crystal; space group; case; method; remark; result
InₓGa₁₋ₓAs (x = 0.125)/In₀.₈₁₂₅Al₀.₁₈₇₅As₀.₂₅P₀.₇₅ interface (substrate: InP(001)); -; -; ML-HSE06 + SOC; this method failed a lab check; conduction-band offset (In₀.₈₁₂₅Al₀.₁₈₇₅As₀.₂₅P₀.₇₅ minus In₀.₁₂₅Ga₀.₈₇₅As) 0.32 eV
Hf3O3N2; Cm; Nb on Hf's site, in the growth that favours it most; ML-r²SCAN with HSE06 band edges; further charges may be stable; formation energy (EF = Eg/2) 1.40 eV
niobium gallium iron silicide NbGa₈Fe₄Si₃; Pm, monoclinic; (1 1 1) surface; ML-RPBE; -; E_ads(S) from RPBE -1.44 eV
amorphous silicon yttrium scandium oxynitride (Y/(Si+Y+Sc) = 0.33, Sc/(Si+Y+Sc) = 0.16, N/(N+O) = 0.22); -; -; ML-r²SCAN; a learned potential made the glass; energy of formation -2.90 eV atom⁻¹
ordered Mg₀.₇₅Hg₀.₂₅S; R3m, rhombohedral; -; an ML model of an optimally tuned hybrid with spin-orbit coupling; -; predicted band gap 2.95 eV
GaGe₆B₂Pt₂₄(1 0 1̄) surface; C2/m, monoclinic; -; ML-r²SCAN; -; WF 5.09 eV
amorphous Co₀.₂₂B₀.₁₅P₀.₆₃; -; -; ML-r²SCAN; a learned potential made the glass; ρ 4.47 g/cm^3
erbium tin sulfide Er₂SnS₅; Imm2, orthorhombic; interstitial Er (Erᵢ); ML-r²SCAN+rVV10 with HSE06 band edges; "further charges may be stable; 4f levels left out"; (+/0) thermodynamic transition level above the valence band edge 2.25 eV
rubidium cadmium chloride Rb₆CdCl₈; Fm3̄m, cubic; -; ML-r²SCAN; -; ε(0) 4.91
O; Fd3̄m, cubic; substitutional Y atom (Y_O); ML-r²SCAN with HSE06 band edges; further charges may be stable; (+/0) thermodynamic transition level above the valence band edge 3.06 eV
HfGa₃/silicon(100), with F segregation; -; -; ML-r²SCAN with HSE06 band edges; this method failed a lab check; Schottky barrier height for electrons 0.33 eV
SrSiAsP; Cc; temperature: 300; ML-r²SCAN+rVV10; -; Tr(κL)/3 of the isotopically pure material at 300 K (BTE, r2SCAN functional) 1.61 W m⁻¹ K⁻¹
Hf₄ThN₂O₇; P1, triclinic; -; ML-HSE; without LO-TO splitting; top zone-centre optical mode 795 cm^-1
tantalum(110) on a copper aluminum oxide (011̄2) substrate; -; -; ML-r²SCAN+rVV10 with HSE06 band edges; -; Schottky barrier height for electrons 1.77 eV
K6CuSi2O8; P-1; -; ML-r²SCAN; -; conduction-band effective mass 25.9 m_e
zinc gallium aluminum oxide ZnGaAlO₄; P3m1, trigonal; Zn–Al antisite pair, charge: 0; ML-r²SCAN+rVV10; -; swap energy ΔE_swap for two nearby atoms 0.30 eV
copper cadmium gallium telluride CuCd₂GaTe₄; I4̄, tetragonal; at 300 kelvin; ML-r²SCAN+rVV10; -; lattice thermal conductivity κ_pure of isotopically pure material 4.8 W m⁻¹ K⁻¹
Ba2Na4H18Ir2Pd; I41/amd; at 300 K; ML-r²SCAN+rVV10; -; lattice thermal conductivity κ_pure of isotopically pure material 1.86 W m⁻¹ K⁻¹
strontium copper germanide Sr₂Cu₃Ge₂; Pmma, orthorhombic; -; ML-r²SCAN; -; ωp 3.12 eV
Zr24Mn2Cu; Pnnm; -; ML-r²SCAN; -; ωp 2.06 eV
GeW₂O₇; P2₁, monoclinic; -; ML-HSE06, on the structure from r²SCAN+U; -; optical dielectric constant 5.84
OsIn3; P42/mnm; -; ML-r²SCAN+rVV10; -; formation enthalpy -0.08 eV atom⁻¹
ZnS₁₋ₓTeₓ (x = 0.5)/Ge₁₋ₓSnₓ (x = 0.09375) interface (substrate: GaAs(001)); -; -; ML-HSE06 + SOC; this method failed a lab check; conduction-band offset (Ge₀.₉₀₆₂₅Sn₀.₀₉₃₇₅ minus ZnS₀.₅Te₀.₅) -0.51 eV
RhVSe4; Pmn21; -; ML-r²SCAN+rVV10; -; ωp 0.99 eV
monolayer WS2 on Cu(111); -; -; ML-r²SCAN+rVV10; -; work of separation without relaxation 0.83 J/m2
FeSbO₄; P2/c, monoclinic; -; ML-HSE; -; optical dielectric constant 4.71
Rh with Sn in solid solution (600 K); -; -; ML-r²SCAN; -; free energy of solute segregation to grain boundaries -0.54 eV
Mg₄Ti₃Te₃O₁₆(3 1 2̄) surface; Cm, monoclinic; from the bulk band edges; ML-HSE; -; ionisation energy 7.31 eV
ordered In₀.₅Ga₀.₅P; R3m, rhombohedral; vanadium-on-Ga substitution; ML-r²SCAN with HSE06 band edges; further charges may be stable; (+/0) thermodynamic transition level above the valence band edge 0.01 eV
Ba₂TiO(VO₄)₂; Pna2₁, orthorhombic; -; ML-r²SCAN; -; formation enthalpy -3.07 eV atom⁻¹
La-Zr-Mg compound La₃ZrMg₁₂; P4/mmm, tetragonal; -; ML-r²SCAN; -; ωp 2.86 eV
Mn₁₅Zn₄P₁₂O₅; P2₁, monoclinic; P–O antisite pair, charge: 0; ML-r²SCAN; -; swap energy ΔE_swap for two nearby atoms 1.72 eV